Surrogate-model predictions

| Crystal | Method | Work of separation [J/m²] |
|---|---|---|
| cubic Au(111) grown on hexagonal Ti5Si3(10-10) | estimated r²SCAN+rVV10 | 3.7 |